Machine-learning estimates, not calculations

ML-estimated r2SCAN+rVV10 gives a Zr2Ni (110)/MgAu (111) stack a work per unit area to separate the interface into two free surfaces of 2.92 J/m².
ML-estimated r2SCAN+rVV10 gives F-43m LiZnN(110) on Pbca HfO2(001) a work per unit area to separate the interface into two free surfaces of 1.7 J/m².
ML-estimated r2SCAN+rVV10 gives a cubic TaN (100)/Lu2Ti2O7 (110) stack (remark: this method failed a lab check: work of separation) a work per unit area to separate the interface into two free surfaces of 1.45 J/m².
ML-estimated r2SCAN+rVV10 gives an YH2 (111)/NbSb2 (10-1) stack a work per unit area to separate the interface into two free surfaces of 1.54 J/m².